Rough figures, taken from calculations and perturbed at random

bixbyite In2O3 (Ia-3), C-on-O substitution with one H atom in an interstitial position as its nearest neighbour | approximate HSE06 | binding energy when E_F lies at the conduction band's bottom: 1.61 eV
monoclinic HfO2, nearest-neighbour configuration of Al occupying one Hf site and Cu at an interstitial site | approximate HSE06 (remark: the host may rearrange around Al_Hf(+1)) | pair binding energy for a Fermi level at the host's own trapped hole's level: 1.1 eV
diamond cubic Si, complex of Zn at a Si site and a Cr atom at an interstitial site | approximate HSE06 | binding energy of the neutral pair: 2.1 eV
quartz (SiO2) (P3221), C substituting for O directly beside S at a site normally held by O | approximate HSE06 | binding energy in the neutral charge state: 0.83 eV
monoclinic Ga2O3, nearest-neighbor pair of a C_O substitution and C replacing an O atom | approximate HSE06 (remark: C_O–C_O(+6) may not be converged; the host may rearrange around C_O–C_O(+6); C_O(+5) may not be converged) | Fermi-level-dependent binding energy at the host's own trapped hole's level: -5.73 eV
wurtzite GaN, first-neighbour pair formed by the Sc-on-Ga substitution and interstitial Be | approximate HSE06 | binding energy (positive if they attract) (Sc_Ga(0) + Be_i(+2) → Sc_Ga–Be_i(+2)): 0.55 eV
zinc-blende GaAs (F-43m), Ga on As's site next to a vacancy of As | approximate HSE06 (remark: Ga_As–v_As can rearrange into a lower defect; v_As can rearrange into a lower defect) | complex binding energy for total charge -1: 0.65 eV
InGaZnO4 (P2/m), Ga substituting for Zn next to a missing In atom, an ordered alloy | approximate HSE06 (remark: Ga_Zn–v_In can rearrange into a lower defect) | energy lowering upon pairing, Ga_Zn(+1) + v_In(-3) → Ga_Zn–v_In(-2): 1.1 eV
monoclinic ZrO2 (P21/c), Nb_Zr-Si_Zr pair | approximate HSE06 | energy released by the reaction Nb_Zr(+1) + Si_Zr(0) → Nb_Zr–Si_Zr(+1): 0.74 eV
rhombohedral LaAlO3, substitutional Si on the Al site with the Sr_La substitutional defect as its nearest neighbour | approximate HSE06 | energy gain upon Si_Al(+1) + Sr_La(0) → Si_Al–Sr_La(+1): 0.19 eV
wurtzite AlN, germanium atom occupying an aluminum site beside carbon substituting for nitrogen | approximate HSE06 | charge-conserving binding energy for C_N(-1) + Ge_Al(-1) → C_N–Ge_Al(-2): 0.05 eV
α-Al2O3, nearest-neighbour pair of the Ge_Al substitutional defect and C on the Al sublattice | approximate HSE06 | binding energy (positive if they attract) (Fermi level at the valence band's top): -0.58 eV